Calculated results with some random noise added

Task: estimate the approximate HSE06 result for Ca replacing a Hf atom paired with a vacancy on the O site in baddeleyite-type HfO2 (remark: the host may rearrange around Ca_Hf–v_O(+2); a lower state of Ca_Hf–v_O(+2) may be missing; the host may rearrange around Ca_Hf(0)).
Answer: complex binding energy with E_F at the host's own trapped hole's level 0.77 eV

Task: estimate the approximate HSE06 result for a nearest-neighbor pair of Ga at an Al site and Ga in place of one Al atom in sapphire (Al2O3) (remark: some electrons of Ga_Al–Ga_Al(-2) may be the host's own; some electrons of Ga_Al(-2) may be the host's own).
Answer: complex binding energy for total charge -2 0.18 eV

Q: What does approximate HSE06 give for the nearest-neighbour configuration of substitutional C on the O site and the C-on-O substitution in monoclinic ZrO2 (remark: a level of C_O–C_O may be missing)?
A: The binding energy associated with C_O(+1) + C_O(+3) → C_O–C_O(+4) is 4.79 eV.